# Estimates from a network trained on simulations for materials that may not exist

[ML-r2SCAN with spin–orbit coupling] Zn3MoO6 in R3: conduction-band spin-splitting coefficient α = 0.085 eV Å
[ML-r2SCAN with spin–orbit coupling] C2H9N4O4PS in P-1: conduction-band spin-splitting coefficient α = 0.000 eV Å
[ML-r2SCAN with spin–orbit coupling] Sc2MgTiS6 in C2/m: conduction-band spin-splitting coefficient α = 0.000 eV Å
[ML-r2SCAN with spin–orbit coupling] C6H2K2Ge2O4 in Pnma: conduction-band spin-splitting coefficient α = 0.000 eV Å
[ML-r2SCAN with spin–orbit coupling] Rb3Fe2Br9 in P63/mmc: conduction-band spin-splitting coefficient α = 0.000 eV Å
[ML-r2SCAN with spin–orbit coupling] Rb2UO2S2 in C2/m: conduction-band spin-splitting coefficient α = 0.000 eV Å
[ML-r2SCAN with spin–orbit coupling] LiBe2NH2 in P21/m: conduction-band spin-splitting coefficient α = 0.000 eV Å
[ML-r2SCAN with spin–orbit coupling] LiCd2(SeO3)2(OH) in P21/c: conduction-band spin-splitting coefficient α = 0.000 eV Å
[ML-r2SCAN with spin–orbit coupling] ZnSnSb2O6 in P1: conduction-band spin-splitting coefficient α = 0.159 eV Å
[ML-r2SCAN with spin–orbit coupling] LiLaZr2N4 in Cmcm: conduction-band spin-splitting coefficient α = 0.000 eV Å
[ML-r2SCAN with spin–orbit coupling] Ca6Sn2NH in Fm-3m: conduction-band spin-splitting coefficient α = 0.000 eV Å
[ML-r2SCAN with spin–orbit coupling] YMnFeO4 in C2/m: conduction-band spin-splitting coefficient α = 0.000 eV Å
[ML-r2SCAN with spin–orbit coupling] C13H8Br2IAsMg in P-1: conduction-band spin-splitting coefficient α = 0.000 eV Å
[ML-r2SCAN with spin–orbit coupling] Zn6H7ClINO4 in P-1: conduction-band spin-splitting coefficient α = 0.000 eV Å
[ML-r2SCAN with spin–orbit coupling] Cd4Si3GeAu8S16 in P-1: conduction-band spin-splitting coefficient α = 0.039 eV Å
[ML-r2SCAN with spin–orbit coupling] Sb3As5P10O45 in P21/m: conduction-band spin-splitting coefficient α = 0.000 eV Å